Estimates, from a fitted model

Columns: ML-estimated volume per atom V₀ [Å³/atom]; ML-estimated energy of formation [eV/atom]
NpIr$_{3}$ [No. 221], 16.63 -0.53
Gd$_{0.9}$Th$_{0.1}$Ni$_{2}$ [No. 227], 15.81 -0.40
PuRb$_{2}$Br$_{6}$, 35.9 -1.92
O6P2U, 14.91 -2.85
ThSe$_{0.05}$Te$_{1.95}$Br$_{2}$, 34.6 -1.37
Li$_{2}$RbUF$_{6}$, 13.29 -3.51
BaUPS$_{6}$F, 24.1 -1.62
Br6Rb2Th, 36.3 -2.08
Th$_{2}$BAsO$_{8}$, 13.17 -3.13
LiUPO$_{6}$, 13.77 -2.91
P$_{2}$Pu, 19.43 -1.06
Th0.25Gd0.75Fe2, 17.12 -0.11
Np$_{2}$H$_{22}$N$_{9}$, 8.99 -0.39
MgGe$_{4}$U$_{3}$, 21.5 -0.47
UAl$_{9}$Mo$_{2}$, 16.31 -0.31
UH3C5Br2O5, 15.10 -1.03